| crystal | space group | system | method | remark | result |
|---|---|---|---|---|---|
| Ag6TiF12 | P1 | - | ML-r²SCAN | - | luminous transmittance of a 10 nm thick film 93 % |
| SrMn5Ge2B4 | P2/m | - | ML-r²SCAN | - | volume-normalised absorption cross-section of a small spherical particle in water over 700–1350 nm 5.0 μm²/μm³ |
| Ce₂Cl₃N | Ibam | - | ML-r²SCAN+U+rVV10 shifted to the HSE06 gap | - | Abbe number 35 |
| GdGe₂LaO₇ | C2 | - | ML-r²SCAN | - | max. phononic bandgap width 134 cm⁻¹ |
| GeHf₃O₈ | P4̄3m | magnesium dopant on a hafnium site | ML-HSE06 | further charges may be stable | Ec − ε(0/+) 5.1 eV |
| Ga₄NbNi₅ | P4/mmm | - | ML-r²SCAN | - | DOS at the Fermi level 0.56 per eV per atom |
| Ga₂MgPd₂Sr | P3̄m1 | - | ML-r²SCAN | - | total DOS at the Fermi energy calculated with SOC 0.42 per eV per atom |
| Br₆Cs₂PbRb₂ | C2/m | - | ML-r²SCAN+SOC | - | valence-band spin splitting Δv 0.0 meV |
| HfFeIrPt | P4/nmm | - | ML-r²SCAN | - | Im ε_inter at ħω = 2 eV 25 |
| O₈Rb₃TlV₂ | P3̄m1 | - | ML-r²SCAN | - | electron mass m* in the basal (ab) plane 2.4 mₑ |
| FeGa2 | P63/mmc | - | ML-r²SCAN | - | tensile modulus 141 GPa |
| Cd₃Mn₅O₈ | P1 | - | ML-r²SCAN+U | - | mean atomic volume 13 Å³ per atom |
| AsBa₃C₆Co₅O₂₃ | I4mm | at a temperature of 300 K | ML-r²SCAN+U | - | percentage of lattice thermal conductivity from wave-like tunnelling 25 |
| Fe₂MoO₆ | Pbcn | - | ML-r²SCAN+U | - | hole DOS mass mdh 5 mₑ |
| Sc3RhCu2 | P-3m1 | - | ML-r²SCAN | - | interconnect figure of merit ρλ 11 ×10⁻¹⁶ Ω m² |
| O₁₁RaTi₅ | P2₁/c | - | ML-r²SCAN shifted to the HSE06 gap | - | Abbe number 23 |